Machine-learning estimates, not calculations

compound & functional & remark & work of separation W$_{sep}$ [J/m2] \\
\hline
Pnma BaI2(100) on Pbcn Rh2O3(100) & ML-predicted r2SCAN+rVV10 & - & 0.87 \\
Zn(0001)/NbTe$_{4}$(110) stack & ML-predicted r2SCAN+rVV10 & - & 0.54 \\
FeRh(100)/Cr$_{5}$B$_{3}$(112) stack & ML-predicted r2SCAN+rVV10 & - & 5.36 \\
P42/nmc HfO2(001) on P4/nmm PbClF(001) & ML-predicted r2SCAN+rVV10 & - & 0.33 \\
P63/mmc Mg(0001) on P4/mmm FePd(001) & ML-predicted r2SCAN+rVV10 & - & 2.96 \\
HgCdTe$_{2}$(112) [zincblende (110)]/LiC(101) stack & ML-predicted r2SCAN+rVV10 & - & 0.27 \\
InGaN$_{2}$(110) [wurtzite (10-10)]/SrMoO$_{4}$(112) stack & ML-predicted r2SCAN+rVV10 & - & 0.78 \\
CaF$_{2}$(110)/CdZnTe$_{2}$(100) [zincblende (110)] stack & ML-predicted r2SCAN+rVV10 & - & 0.27 \\
Mo$_{3}$Ga(110)/cubic CdS(110) stack & ML-predicted r2SCAN+rVV10 & this method failed a lab check: work of separation & 2.46 \\
Ni$_{2}$B(110)/SrNb$_{4}$O$_{6}$(001) stack & ML-predicted r2SCAN+rVV10 & - & 1.74 \\
Fm-3m Cu(100) on R-3m Ba2PCl(10-14) & ML-predicted r2SCAN+rVV10 & this method failed a lab check: work of separation & 1.3 \\
ZrGe$_{2}$(021)/Rh$_{2}$P(110) stack & ML-predicted r2SCAN+rVV10 & - & 2.74 \\